{"formula": "non-crystalline As0.53Se0.4Sb0.07", "xc": "ML-r2SCAN+D3", "remark": "a learned potential made the glass", "predicted band gap excluding tail states [eV]": 1.48}